Surrogate-model predictions

{"compound": "w-aluminum nitride", "system": "substitutional manganese impurity at the aluminum site paired with a substitutional zirconium impurity at the aluminum site (Mn(Al)–Zr(Al))", "method": "ML-predicted HSE06", "pair binding energy for Mn(Al) (q = -1) + Zr(Al) (q = +1) → (Mn(Al)–Zr(Al)) (q = 0) (positive = bound) [eV]": 0.76}
{"compound": "α-stannous oxide", "space_group": "P4/nmm", "system": "substitutional hafnium impurity at the tin site paired with interstitial fluorine (Hf(Sn)–F(i))", "method": "ML-estimated HSE06", "remark": "shallow levels aren't counted", "(+/0) thermodynamic transition level above the valence band edge [eV]": 0.14}
{"compound": "wurtzite GaN", "space_group": "P63mc", "system": "C on N's site next to Ta on Ga's site", "method": "surrogate HSE06", "pair binding energy for C(N) (q = -1) + Ta(Ga) (q = +2) → (C(N)–Ta(Ga)) (q = +1) (positive = bound) [eV]": 1.41}
{"compound": "4H-silicon carbide", "space_group": "P63mc", "system": "substitutional phosphorus impurity at the silicon site paired with a silicon vacancy (P(Si)–V(Si))", "method": "surrogate HSE06", "remark": "shallow levels aren't counted", "(0/-) thermodynamic transition level above the valence band edge [eV]": 1.85}
{"compound": "HfZrO4", "space_group": "Pc", "system": "Se on O's site next to Ta on Zr's site, an ordered alloy", "method": "surrogate HSE06", "pair binding energy for Fermi level at the host's own trapped hole's level (positive = bound) [eV]": -0.9}
{"compound": "cubic scandia", "system": "substitutional nitrogen impurity at the oxygen site paired with interstitial vanadium", "method": "ML-HSE06", "remark": "shallow levels aren't counted", "(7+/5+) thermodynamic transition level above the valence band edge [eV]": 0.66}
{"compound": "zinc blende gallium(III) arsenide", "system": "diffusion of arsenic-site oxygen via arsenic vacancies, charge state 0", "method": "ML-estimated r2SCAN", "migration barrier [eV]": 2.6}
{"compound": "cuprite (copper(I) oxide)", "system": "substitutional germanium impurity at the copper site paired with a substitutional antimony impurity at the copper site (Ge(Cu)–Sb(Cu))", "method": "estimated HSE06", "remark": "shallow levels aren't counted", "(+/0) thermodynamic transition level above the valence band edge [eV]": 1.56}
{"compound": "beta-gallium(III) oxide", "space_group": "C2/m", "system": "substitutional copper impurity at the gallium site paired with interstitial fluorine (Cu(Ga)–F(i))", "method": "estimated HSE06", "pair binding energy for Cu(Ga) (q = -1) + F(i) (q = -1) → (Cu(Ga)–F(i)) (q = -2) (positive = bound) [eV]": 0.04}
{"compound": "zinc-blende SiGe", "space_group": "F-43m", "system": "As on Si's site next to Pt on Ge's site, an ordered alloy", "method": "estimated HSE06", "pair binding energy for Fermi level at the valence band maximum (positive = bound) [eV]": 0.28}
{"compound": "wurtzite zinc(II) oxide", "system": "diffusion of zinc-site nickel via zinc vacancies, charge state 0", "method": "estimated HSE06", "migration barrier [eV]": 1.37}
{"compound": "rock salt tantalum monocarbide", "system": "diffusion of carbon-site tin via carbon vacancies", "method": "ML-estimated r2SCAN", "migration barrier [eV]": 4.84}
{"compound": "garnet Y3Al5O12", "system": "Ba(i) diffusion, charge state +2", "method": "ML-HSE06", "migration barrier [eV]": 1.48}
{"compound": "calcium fluoride (CaF2)", "space_group": "Fm-3m", "system": "substitutional phosphorus impurity at the calcium site paired with a substitutional silicon impurity at the calcium site (P(Ca)–Si(Ca))", "method": "estimated HSE06", "remark": "shallow levels aren't counted", "(3+/+) thermodynamic transition level above the valence band edge [eV]": 5.51}
{"compound": "monoclinic ZrO2", "space_group": "P21/c", "system": "Si on O's site next to Sr on Zr's site", "method": "surrogate HSE06", "pair binding energy for neutral defects (positive = bound) [eV]": 4.83}
{"compound": "zinc blende indium(III) phosphide", "system": "diffusion of indium-site niobium via indium vacancies, charge state -1", "method": "estimated r2SCAN", "migration barrier [eV]": 1.81}